| crystal | symmetry | method | optical index n |
|---|---|---|---|
| Zn3Mo2O9 | Pnma | ML-r²SCAN and HSE06 | 1.81 |
| tetragonal Ba15Ag8Bi5P7 | P-4n2 | ML-r²SCAN, of the electrons alone, at long wavelengths | 3.43 |
| rhombohedral SrAl2As2O7 | R32 | ML-r2SCAN | 1.70 |
| rhombohedral LiBa3SbO6 | R-3c | ML-r²SCAN+U, of the electrons alone, at long wavelengths | 1.91 |
| rhombohedral Sn15GeS32 | R-3m | ML-r²SCAN, of the electrons alone, at long wavelengths | 2.59 |
| tetragonal Y2GeTeO8 | I-4 | ML-HSE06 | 1.93 |
| monoclinic strontium copper tungstate (Sr2CuWO6) | C2/m | ML-r²SCAN+U and HSE06 | 2.07 |
| cadmoindite (cadmium indium sulfide) | - | ML-HSE06 | 2.47 |